# Values estimated by a neural network

[ML-r2SCAN+rVV10 with HSE06 band edges] BaGa2As2 (P21/c), N on As's site, in the growth that favours it most (remark: further charges may be stable): formation energy with Fermi level in mid gap = 1.6 eV
[ML-r2SCAN+rVV10 with HSE06 band edges] R-3m PdCoO2(0001) on I4/mmm Sr3Ti2O7(001) (remark: this method failed a lab check): electron barrier = 0.4 eV
[ML-r2SCAN+rVV10] SnSe2(100) surface (Pa-3): surface energy = 0.2 J/m²
[ML-DD-RSH-CAM] RbUCoW4S12 (P21212), interstitial S (remark: further charges may be stable): transition level above valence band (+1/0) = 0.5 eV